Approximate values from a learned model for real and hypothetical materials:

ML-HSE06 + spin-orbit coupling predicts that the Hg₀.₁₂₅Zn₀.₈₇₅S₀.₁₈₇₅Se₀.₈₁₂₅/SiGe (Ge content 71.875%) heterojunction on a (110) Ge substrate (remark: this method failed a lab check) has a valence band offset (Hg₀.₁₂₅Zn₀.₈₇₅S₀.₁₈₇₅Se₀.₈₁₂₅ relative to Si₀.₂₈₁₂₅Ge₀.₇₁₈₇₅) of -1.2 eV.

ML-r2SCAN+rVV10 predicts that amorphous zirconium lanthanum hafnium oxide (La/(Zr+La+Hf) = 0.3, Hf/(Zr+La+Hf) = 0.23) (remark: a learned potential made the glass) has a modulus of elasticity of 117 GPa.